# Values estimated by a neural network (not simulated directly)

Compound	Space group	System	Functional	Remark	Result
CoFe4Te4	Pmm2, no. 25	(100) surface	ML-r²SCAN	-	ionization energy 4.79 eV
Rh2Sn/β-Ga2O3(100) Schottky contact	-	-	ML-r2SCAN with HSE06 band edges	this method failed a lab check	Schottky barrier height for electrons 0.58 eV
In0.1875Al0.125Ga0.6875As/In0.625Ga0.375As0.625P0.375 interface grown on InP(001)	-	-	ML-HSE06+SOC	this method failed a lab check	VBO (first layer relative to the second layer) 0.16 eV
MgSe2Zn	Pmn2_1, no. 31	Pr atom occupying a Zn lattice site (PrZn)	ML-r2SCAN+rVV10 with HSE06 band edges	further charges may be stable; 4f levels left out	donor level (+/0) above E_v 2.90 eV
Br8Co2KRb	P1, no. 1	-	ML-r2SCAN+U+rVV10	-	CBM effective mass 30 m_e
Y8Zn2S	C2/m	(31-1) surface	ML-r2SCAN+rVV10	-	electron work function 3.30 eV
AgK5O2Te	P4/mmm, no. 123	-	ML-r2SCAN+rVV10	-	CBM effective mass 1.05 m_e
magnesium dititanate	Cmcm, no. 63	Ag atom occupying a Mg lattice site (AgMg)	ML-r2SCAN with HSE06 band edges	further charges may be stable	acceptor level (0/-) above E_v 2.24 eV
In0.75Al0.25As/Al0.75Ga0.25As on InAs(001)	-	-	ML-HSE06+SOC	this method failed a lab check	VBO (first layer relative to the second layer) -0.02 eV
CdF4Ni	I4/mcm, no. 140	(100) surface	ML-r2SCAN+U+rVV10	-	surface energy γ 0.85 J/m²
a-Ho2Ti2O7/GaN gate stack	-	-	ML-r2SCAN with hybrid band edges	a learned potential made the glass; this method failed a lab check; 4f levels left out	conduction-edge offset (barrier for electrons) 1.05 eV
AsCa2InO6	Fm-3m, no. 225	-	ML-r2SCAN+U	-	valence-band hole effective mass 2.10 m_e